Approximate values from a learned model for real and hypothetical materials (not calculations).

With ML-r2SCAN+rVV10 with HSE06 band edges, we obtain for the Sr2GeSe4 (100)/Y2O3 (110) heterojunction a valence offset (film less substrate) of 1.2 eV.

With ML-r2SCAN+rVV10 with HSE06 band edges, we obtain for the K2PtCl6 (110)/ZnAl2O4 (110) heterojunction a valence offset (film less substrate) of -0.3 eV.

Calculations on the LaCuO2 (01-12)/GaAs (110) heterojunction with ML-r2SCAN+rVV10 with HSE06 band edges yield a valence offset (film less substrate) of -1.5 eV.

With ML-r2SCAN+rVV10 with HSE06 band edges, we obtain for the tetragonal GeO2 (110)/MgSiN2 (010) heterojunction, fit 2 a valence offset (film less substrate) of -1.3 eV.

With ML-r2SCAN+rVV10 with HSE06 band edges, we obtain for F-43m BN(110) on I-4 Cu2ZnSnSe4(100) a valence offset (film less substrate) of -2.1 eV.

Calculations on the cubic ZnS (110)/CaNb2O6 (100) heterojunction with ML-r2SCAN+rVV10 with HSE06 band edges yield a valence offset (film less substrate) of 1.2 eV.

With ML-r2SCAN+rVV10 with HSE06 band edges, we obtain for Cmcm Ta3N5(001) on R-3 La4Ti3O12(0001) a valence offset (film less substrate) of 2.3 eV.

Calculations on Cmc21 ZrGeTe4(010) on Pna21 ZnSiN2(100) with ML-r2SCAN+rVV10 with HSE06 band edges yield a valence offset (film less substrate) of 2.1 eV.

With ML-r2SCAN+rVV10 with HSE06 band edges, we obtain for the NaCl (110)/triclinic HfZrO4 (001) [baddeleyite (001)] heterojunction a valence offset (film less substrate) of -0.6 eV.

With ML-r2SCAN+rVV10 with HSE06 band edges, we obtain for the rhombohedral Ga2O3 (0001)/GaS (0001) heterojunction a valence offset (film less substrate) of -1.0 eV.

Calculations on the La2O2S (01-11)/ZnSe (110) heterojunction with ML-r2SCAN+rVV10 with HSE06 band edges yield a valence offset (film less substrate) of -0.9 eV.

Calculations on the LiCl (100)/CuGaSe2 (110) heterojunction, fit 2 with ML-r2SCAN+rVV10 with HSE06 band edges yield a valence offset (film less substrate) of -3.1 eV.